A fitted model's guesses for real and hypothetical materials

compound	symmetry	theory	crystal binding energy relative to isolated atoms [eV atom⁻¹]
TiP14Ga	Amm2	ML-DFT (r2SCAN)	3.55
La2Rh4Ge3As	No. 115	ML-DFT (r2SCAN)	5.41
Mg8FeAu	No. 65	ML-DFT (r2SCAN)	2.21
MgMo2Ru4Sn	No. 166	ML-DFT (r2SCAN)	5.23
Y3AuC3	No. 51	ML-DFT (r2SCAN)	6.12
ordered Mg0.5Cd0.25Zn0.25	No. 123	ML-r2SCAN+rVV10	1.74
V8C4Ru3N	No. 166	ML-DFT (r2SCAN)	6.34
Cr2GaNi6	Fmmm	ML-DFT (r2SCAN)	4.28
YbGa2Mn2	No. 139	ML-DFT (r2SCAN)	3.28
Sr2LaMn3O7	No. 47	ML-DFT (r2SCAN)	5.55
K2PaNbO6	No. 99	ML-DFT (r2SCAN)	6.23
Lu4GaTe3	No. 13	ML-DFT (r2SCAN)	4.61
Ba8ScIn3As4Au24	No. 147	ML-DFT (r2SCAN)	3.69
ordered K0.125Rb0.875Sc3O5	No. 63	ML-r2SCAN+rVV10	6.54
Au3BBi	No. 31	ML-DFT (r2SCAN)	3.67
Sr2RhSbO6	No. 14	ML-DFT (r2SCAN)	5.00